Estimates for ideal, clean interfaces

| Compound | Functional | Remark | Work of separation [J m-2] |
|---|---|---|---|
| WSi2(101) with a Sr(001) overlayer | ML-estimated r²SCAN+rVV10 | this method has passed no lab check, and failed one on pairs that react | 2.2 |
| Ni3C(10-14)/LaSn3(100) interface | ML-estimated r²SCAN+rVV10 | - | 3.5 |
| Fm-3m Rh(111) on Fm-3m Th(111) | ML-estimated r²SCAN+rVV10 | - | 5.1 |
| Ni2Si(001)/SnSe(100) (Pnma) interface | ML-estimated r²SCAN+rVV10 | this method failed a lab check: work of separation | 1.3 |
| CuAu(101)/GaO2H(100) interface | ML-estimated r²SCAN+rVV10 | this method failed a lab check: work of separation | 0.9 |
| MgCu2(100)/α-W(110) interface | ML-estimated r²SCAN+rVV10 | - | 3.6 |
| Mo2N(001)/Cu3Au(100) interface | ML-estimated r²SCAN+rVV10 | - | 3.1 |
| PdSi(101)/Pt2Ge3(001) interface | ML-estimated r²SCAN+rVV10 | - | 2.2 |
| Fm-3m La(111) on P63/mcm Ti5Si3(0001) | ML-estimated r²SCAN+rVV10 | - | 2.6 |
| SrSe(100)/FeAs2(101) interface | ML-estimated r²SCAN+rVV10 | - | 0.8 |
| Pm-3m RuAl(110) on Fm-3m PbS(111) | ML-estimated r²SCAN+rVV10 | this method failed a lab check: work of separation | 1 |
| FeP2(101)/LaSF(001) interface | ML-estimated r²SCAN+rVV10 | - | 1.2 |
| Nb3Se4(10-10)/TiAlN2(001) [rock salt (100)] interface | ML-estimated r²SCAN+rVV10 | - | 1.6 |
| CuTe(001)/Na2HgO2(001) interface | ML-estimated r²SCAN+rVV10 | this method failed a lab check: work of separation | 0.2 |
| PtTe2(0001)/RbSmO2(0001) interface | ML-estimated r²SCAN+rVV10 | this method failed a lab check: work of separation | 0.3 |
| HfH2(112)/ZrRu(100) interface | ML-estimated r²SCAN+rVV10 | - | 4.1 |
| Pnma GdGaO3(100) on Pbcm TlF(100) | ML-estimated r²SCAN+rVV10 | - | 0.5 |
| Al(110)/La2TiO5(100) interface | ML-estimated r²SCAN+rVV10 | this method failed a lab check: work of separation | 1.6 |
| ZnSnAs2(100)/ZnGa2Te4(100) interface | ML-estimated r²SCAN+rVV10 | - | 0.7 |
| Zn(10-10)/Ni2Si(101) interface | ML-estimated r²SCAN+rVV10 | - | 2.6 |
| Bi2Se3(0001)/wurtzite CuI(11-20) interface | ML-estimated r²SCAN+rVV10 | - | 0.2 |
| P63/mmc Ru(0001) on R-3m AgScO2(11-20) | ML-estimated r²SCAN+rVV10 | this method failed a lab check: work of separation | 1.7 |
| MgF2(101) with a CuZn(110) overlayer | ML-estimated r²SCAN+rVV10 | this method failed a lab check: a work of adhesion's change between two substrates | 0.4 |
| TaN-terminated Ta2N(11−21) with a Ti(0001) overlayer | ML-estimated r²SCAN+rVV10 | this method has passed no lab check, and failed one on pairs that react | 4.5 |
| Be(10-10)/YB4(001) interface | ML-estimated r²SCAN+rVV10 | - | 2.9 |
| CoPt(101)/La2Si2O7(011) interface | ML-estimated r²SCAN+rVV10 | this method failed a lab check: work of separation | 0.7 |
| GaSb(100)/Zn2SnO4(001) [spinel (100)] interface | ML-estimated r²SCAN+rVV10 | - | 1.5 |
| TaSb2(20-1)/NdTe(100) interface | ML-estimated r²SCAN+rVV10 | - | 1.2 |
| KBr(110) with a RuAl(110) overlayer | ML-estimated r²SCAN+rVV10 | this method failed a lab check: a work of adhesion's change between two substrates | 0.5 |
| ZrGe2(010)/Ge(100) interface | ML-estimated r²SCAN+rVV10 | this method failed a lab check: work of separation | 1.9 |
| NiGe(011)/Ag2ZnSiO4(010) interface | ML-estimated r²SCAN+rVV10 | this method failed a lab check: work of separation | 1.6 |
| LiGa(100)/V3B4(110) interface | ML-estimated r²SCAN+rVV10 | - | 2.8 |